Rough figures, taken from calculations and perturbed at random.

The approximate DFT-r2SCAN result for the charge-state transition level (2-/4-) referenced to the VBM of Mg on Ti's site next to Mg on Ti's site in tetragonal SrTiO3 (I4/mcm) (remark: sensitive to the host's soft mode; the perfect host can distort, which the reference lacks; the host may rearrange around Mg_Ti–Mg_Ti(-2)) is about 0.14 eV.
Question: For the S_O–La_Hf pair in baddeleyite-type HfO₂ (remark: the host may rearrange around La_Hf–S_O(+3); a level of La_Hf–S_O may be missing), what is the charge-state transition level (3+/+) referenced to the VBM in approximate PBE0? Answer: 2.40 eV.
Q: What is the approximate DFT-r2SCAN charge-state transition level (2+/+) referenced to the VBM for the Zr_Sc–N_O pair in cubic Sc₂O₃? A: 1.04 eV.
The approximate PBE0 functional places the charge-state transition level (3+/2+) referenced to the VBM for the N_O–Ga_In pair in bixbyite In₂O₃ (Ia3̄) at about 1.17 eV.
Approximate PBE0 predicts the charge-state transition level (+/0) referenced to the VBM for the V_O–Zr_Sc pair in cubic Sc₂O₃ (Ia3̄) to be about 4.60 eV.
Checked the approximate DFT-r2SCAN charge-state transition level (-/2-) referenced to the VBM for the N_O–N_O pair in corundum (Al₂O₃) and got about 2.79 eV.
For reference, the approximate PBE0 charge-state transition level (7+/5+) referenced to the VBM for S on O's site next to interstitial Ga in beta-Ga2O3 (C2/m) (remark: S_O–Ga_i(+7) may not be converged; S_O–Ga_i(+5) may not be converged) is 1.1 eV.
